Estimated by a model fitted to DFT

surrogate r2SCAN+rVV10 predicts that R-3c InF3(01-12) on R-3 ZnSnF6(01-12) has an ideal work of separation of 1.37 J m-2.
surrogate r2SCAN+rVV10 gives a film of Rh(111) on Ti-terminated Ti₂SnC(0001) (211 MAX structure) (remark: this method has passed no lab check, and failed one on pairs that react) an ideal work of separation of 5.86 J m-2.
surrogate r2SCAN+rVV10 gives I4/mcm Hf2Ge(112) on R-3m La2GeI2(0001) (remark: this method failed a lab check: work of separation) an ideal work of separation of 0.59 J m-2.
surrogate r2SCAN+rVV10 predicts that a PrCd(111) (Pm3̄m)/V(111) (Im3̄m) junction has an ideal work of separation of 2.9 J m-2.
surrogate r2SCAN+rVV10 predicts that Pm-3m YAg(111) on P63/mmc Cd(0001) has an ideal work of separation of 1.95 J m-2.
surrogate r2SCAN+rVV10 gives a Zr₅Ge₃(101̄0) (P6₃/mcm)/AlInAs₂(112) (P4̄m2) [zincblende (110)] junction (remark: this method failed a lab check: work of separation) an ideal work of separation of 2.45 J m-2.
surrogate r2SCAN+rVV10 gives a Pt(110) (Fm3̄m)/SrS₂(112) (I4/mcm) junction (remark: this method failed a lab check: work of separation) an ideal work of separation of 2.04 J m-2.
surrogate r2SCAN+rVV10 gives R-3m PtCoO2(0001) on P-3m1 MgBr2(0001) (remark: this method failed a lab check: work of separation) an ideal work of separation of 0.91 J m-2.
surrogate r2SCAN+rVV10 gives a V₃B₂(100) (P4/mbm)/WC(112̄0) (P6̄m2) junction an ideal work of separation of 5.05 J m-2.
surrogate r2SCAN+rVV10 gives R-3m MgCN2(01-12) on P-31m CdAs2O6(10-10) an ideal work of separation of 0.8 J m-2.
surrogate r2SCAN+rVV10 gives P42/nmc ZrO2(101) on Pmn21 Cu2HgSiSe4(110) an ideal work of separation of 0.4 J m-2.
surrogate r2SCAN+rVV10 predicts that a TiAl(101) (P4/mmm)/BaAgP(0001) (P6₃/mmc) junction (remark: this method failed a lab check: work of separation) has an ideal work of separation of 0.79 J m-2.
surrogate r2SCAN+rVV10 predicts that a HfTe₅(010) (Cmcm)/CdS(101̄0) (P6₃mc) junction (remark: this method failed a lab check: work of separation) has an ideal work of separation of 0.27 J m-2.
surrogate r2SCAN+rVV10 gives an YSi₂(001) (I4₁/amd)/CaGe₂O₅(010) (P1̄) junction (remark: this method failed a lab check: work of separation) an ideal work of separation of 0.73 J m-2.
surrogate r2SCAN+rVV10 gives a MnTiO₃(0001) (R3̄)/BaMg₂P₂(0001) (P3̄m1) junction an ideal work of separation of 1.41 J m-2.
surrogate r2SCAN+rVV10 predicts that C2/c LiTa3O8(110) on Fd-3m C(100) has an ideal work of separation of 0.91 J m-2.
surrogate r2SCAN+rVV10 predicts that a FePt(100) (P4/mmm)/WSi₂(110) (I4/mmm) junction has an ideal work of separation of 4.34 J m-2.
surrogate r2SCAN+rVV10 predicts that an IrO₂(101) (P4₂/mnm)/Nb₂AlC(0001) (P6₃/mmc) junction has an ideal work of separation of 5.83 J m-2.
surrogate r2SCAN+rVV10 gives Pnma SrRuO3(010) on Ibam SiS2(110) (remark: this method failed a lab check: work of separation) an ideal work of separation of 0.52 J m-2.
surrogate r2SCAN+rVV10 gives an AuSn(0001) (P6₃/mmc)/Ni(100) (Fm3̄m) junction an ideal work of separation of 3.04 J m-2.
surrogate r2SCAN+rVV10 predicts that a Co(100) (Fm3̄m)/AgYTe₂(001) (P4̄2₁m) junction (remark: this method failed a lab check: work of separation) has an ideal work of separation of 1.5 J m-2.
surrogate r2SCAN+rVV10 predicts that a Ta₄N₅(100) (I4/m)/TiSi₂(010) (Fddd) junction has an ideal work of separation of 2.63 J m-2.
surrogate r2SCAN+rVV10 gives a La(100) (Fm3̄m)/Si₃N₄(101̄0) (P31c) junction (remark: this method failed a lab check: work of separation) an ideal work of separation of 2.96 J m-2.
surrogate r2SCAN+rVV10 gives a film of Rh(001) on W₅Si₃(101) (W5Si3 structure) (remark: this method has passed no lab check, and failed one on pairs that react) an ideal work of separation of 5.31 J m-2.